Surrogate-model predictions for materials that may not exist.

Within ML-r²SCAN+rVV10, the (10-10) surface of GaGeS (P-3m1) (from the bulk band edges) is found to have a VBM depth below vacuum of 4.7 eV.